Y3La5Sb8 (space group R-3m, #166), (0001) facet | ML-RPBE | energy of adsorption of CO (GGA-RPBE) -0.59 eV
interface of Si0.6875Ge0.25Sn0.0625 with Si0.78125Ge0.125Sn0.09375, coherently strained to (001)-oriented Si0.75Ge0.25 | ML-HSE06+SOC (remark: this method failed a lab check) | valence band step from the second layer to the first layer -0.01 eV
ScSrGe4N7 (space group P6_3mc, #186), neutral N vacancy (V_N), at the N-rich extreme | ML-r²SCAN | formation energy 2.21 eV
AlGa2S4 (space group P6_3/mmc, #194), (10-12) facet, from the bulk band edges | ML-r2SCAN+rVV10 | E_vac − E_VBM 6.27 eV
bilayer of TaNi2Te3 | ML-r2SCAN+rVV10 (remark: this method failed a lab check) | interfacial work of separation 0.354 J/m2
Mg2ErSeS2 (space group P-3m1, #164) | ML-r²SCAN | electron-phonon resistivity at 300 K 42.5 micro-ohm cm
V7Zr8C16Sn (space group P-1, #2), (312) facet | ML-r²SCAN | surface energy γ 1.30 J/m2
amorphous Zn0.9Pd0.1O0.67N0.29 on GaN | ML-r2SCAN with hybrid band edges (remark: a learned potential made the glass; this method failed a lab check) | conduction-edge offset (insulator minus the semiconductor) -0.67 eV
Rh3MgSc4 (space group P4/mmm, #123) | ML-r²SCAN | orientation-averaged linear expansion coefficient α(300 K) 10.7 ppm/°C
NbYO4 (space group P2/c, #13), native Y interstitial (Y_i) | ML-r2SCAN with HSE06 band edges (remark: further charges may be stable) | charge-state transition level (0/-) referenced to the VBM 4.47 eV
AcLiTeO5 (space group C2/c, #15), substitutional N impurity at the O site (N_O) | ML-r2SCAN with HSE06 band edges (remark: further charges may be stable) | charge-state transition level (0/-) referenced to the VBM 2.42 eV
Sn3Ir4La2Li (space group P-4m2, #115) | ML-r²SCAN | compression modulus 125 GPa
CuSCN (space group R3m, #160), substitutional F impurity at the S site (F_S) | ML-r2SCAN with HSE06 band edges (remark: further charges may be stable) | charge-state transition level (0/-) referenced to the VBM 1.04 eV
As2Te3 (space group P2_1/c, #14), Te vacancy (V_Te) | ML-r2SCAN+rVV10 with HSE06 band edges (remark: further charges may be stable) | charge-state transition level (0/-) referenced to the VBM 0.81 eV
Cu3Ga11Mn4Ca3Ge (space group Cc, #9) | ML-r²SCAN | bare plasma frequency ω_pl 2.50 eV
Rh9RuCr2 (space group P4/mmm, #123) | ML-r²SCAN | formation energy per atom -0.09 eV/atom
InGaAs2(001)–SrSi interface | ML-r2SCAN with HSE06 band edges (remark: this method failed a lab check) | electron Schottky barrier -0.36 eV
ordered Al0.25Ga0.75N (space group Cm, #8), Al vacancy diffusion, ion charge: 3, path: the easiest | ML-r2SCAN on a learned potential's paths | migration energy 2.32 eV
Ba2(Se2O5)(SeO3) (space group P2) | ML-r²SCAN | estimated electronic band gap 3.83 eV
a-SiO2/(Sr,Dy)O_x/a-HfO2 (Sr:Dy = 75:25 in the interlayer) | ML-r²SCAN (remark: a learned potential made the glass; this method failed a lab check; the HfO2 is largely crystalline) | change in threshold voltage -1.004 V
MgPbO3 (space group R-3, #148), (14-50) facet | ML-r²SCAN | r²SCAN adsorption energy of H -1.89 eV
tetragonal Ba2SnO4(001) deposited on orthorhombic MgGeN2(010) | ML-r2SCAN+rVV10 with HSE06 band edges | valence band step from the substrate to the film -1.33 eV
amorphous Hf18Ti9.2La4.1Si2.7O66 | ML-r2SCAN+rVV10 (remark: a learned potential made the glass) | E-modulus 123 GPa
AlBiO3 (space group R3c, #161) | ML-r²SCAN | average LTC at 300 K excluding isotope scattering, from r2SCAN Boltzmann transport calculations 5.1 W/m-K
pyrochlore Tl2Ge2O7 | ML-r²SCAN | hole effective mass 3.5 m_e
NiNbSi glass (atomic ratio Ni:Nb:Si = 63:11:26) | ML-r²SCAN (remark: a learned potential made the glass) | density 7.75 g/cc
Ce4TiO10 (space group R-3m) | ML-r2SCAN+U | hole effective mass 2.06 m_e
amorphous Zr28.2Y3.1B3.1O65.6 | ML-r2SCAN with HSE06's shift (remark: a learned potential made the glass; this method failed a lab check) | estimated Tauc gap energy E_T 5.12 eV
ErAu2 on Si(111) | ML-r2SCAN with HSE06 band edges (remark: this method failed a lab check; 4f levels left out) | electron Schottky barrier 0.40 eV
Pu4CsFr7O12 (space group P4mm, #99), (111) facet | ML-r²SCAN | surface energy γ 0.39 J/m2
a-SiO2/(U,Ag)O_x/a-HfO2 (U:Ag = 75:25 in the interlayer) | ML-r²SCAN (remark: a learned potential made the glass; this method failed a lab check; the HfO2 is largely crystalline) | change in threshold voltage -0.366 V
Mo3Te4 (space group R-3, #148) | ML-r²SCAN | estimated electronic band gap 0.00 eV